ML estimates for known or invented materials (not first-principles results)

compound & method & remark & modulus of elasticity [GPa] \\
\hline
melt-quenched amorphous SiAlOxNy (Si:Al = 82:18, O:N = 50:50) & ML-r2SCAN+rVV10 & a learned potential made the glass & 170 \\